Estimates from a network trained on simulations for possibly hypothetical materials (not simulated directly)

Ba2GaNbO6 (Fm-3m), Y on Ba's site
functional: ML-DFT-HSE06
remark: further charges may be stable
transition level above valence band (+1/0): 4.1 eV

CaMg3SiN4 (I41/a), Ho on Ca's site
functional: ML-r2SCAN with HSE06 band edges
remark: further charges may be stable; 4f levels left out
transition level above valence band (+1/0): 3.5 eV

DyBi<sub>2</sub>O<sub>4</sub>I (P4/mmm, no. 123), Br on the O site
functional: ML-r2SCAN with HSE06 band edges
remark: further charges may be stable; 4f levels left out
transition level above valence band (+1/0): 2.2 eV

dipotassium diselenide (KSe) (R3m, no. 160), Br on the Se site
functional: ML-DFT-HSE06
remark: further charges may be stable
transition level above valence band (+1/0): 0.6 eV

Zn<sub>2</sub>SnSiN<sub>4</sub> (I-4, no. 82), Ni on the Zn site
functional: ML-r2SCAN with HSE06 band edges
remark: further charges may be stable
transition level above valence band (+1/0): 1.0 eV

Ca<sub>3</sub>MgU<sub>2</sub>N<sub>6</sub> (C2/m, no. 12), Ca self-interstitial
functional: ML-DD-RSH-CAM
remark: further charges may be stable
transition level above valence band (+1/0): 2.4 eV

KVN<sub>2</sub> (I-42d, no. 122), N self-interstitial
functional: ML-r2SCAN with HSE06 band edges
remark: further charges may be stable
transition level above valence band (+1/0): 0.9 eV

NaLiAl<sub>2</sub>O<sub>4</sub> (P2/m, no. 10), Pb on the Al site
functional: ML-r2SCAN with HSE06 band edges
remark: further charges may be stable
transition level above valence band (+1/0): 4.2 eV

Hf3GeO8 (P1), O vacancy
functional: ML-DD-RSH-CAM
remark: further charges may be stable
transition level above valence band (+1/0): 3.9 eV

MnIn2O5 (Pnma), interstitial In
functional: ML-DFT-HSE06
remark: further charges may be stable
transition level above valence band (+1/0): 2.5 eV

NdVO4 (I41/amd), interstitial O
functional: ML-r2SCAN with HSE06 band edges
remark: further charges may be stable; 4f levels left out
transition level above valence band (+1/0): 1.0 eV

Sr<sub>5</sub>SnTe<sub>6</sub> (C2/m, no. 12), Sb on the Sn site
functional: ML-DFT-HSE06
remark: further charges may be stable
transition level above valence band (+1/0): 1.6 eV